Machine-learning estimates, not calculations

ML-estimated r2SCAN+rVV10 predicts that diamond-structured C(111) with a Sn(100) overlayer (remark: this method failed its lab check) has a work of separation W_sep of 0.48 J/m².
ML-estimated r2SCAN+rVV10 gives α-Ti3SiC2(0001)/rhombohedral NaRhO2(0001) (remark: this method failed a lab check: work of separation) a work of separation W_sep of 1.19 J/m².
ML-estimated r2SCAN+rVV10 gives cubic FeRh(100)/cubic MgAg(100) a work of separation W_sep of 2.98 J/m².
ML-estimated r2SCAN+rVV10 predicts that orthorhombic HfSi2(010)/monoclinic La2SiO5(100) (remark: this method failed a lab check: work of separation) has a work of separation W_sep of 1.27 J/m².
ML-estimated r2SCAN+rVV10 predicts that TiO2(110) (P42/mnm)/rhombohedral RbTmO2(0001) has a work of separation W_sep of 0.52 J/m².
ML-estimated r2SCAN+rVV10 predicts that tetragonal AgAlSe2(103)/hexagonal AlN(10-10) has a work of separation W_sep of 0.88 J/m².
ML-estimated r2SCAN+rVV10 gives hexagonal Ti2AlC(0001)/B2 PrCd(111) a work of separation W_sep of 2.69 J/m².
ML-estimated r2SCAN+rVV10 predicts that P-6m2 NbN(10-11) on R-3m KLuS2(10-14) (remark: this method failed a lab check: work of separation) has a work of separation W_sep of 1.82 J/m².
ML-estimated r2SCAN+rVV10 gives tetragonal K2UO4(001)/rhombohedral KSmS2(10-14) a work of separation W_sep of 0.66 J/m².
ML-estimated r2SCAN+rVV10 gives hexagonal Zr5Al3C(10-10)/ReO3-type ScF3(100) (remark: this method failed a lab check: work of separation) a work of separation W_sep of 0.85 J/m².
ML-estimated r2SCAN+rVV10 gives Fm-3m Pd(100) on Cmcm TaB(010) a work of separation W_sep of 5.36 J/m².
ML-estimated r2SCAN+rVV10 predicts that cubic TbHg(100)/hexagonal Cd(10-10) has a work of separation W_sep of 2 J/m².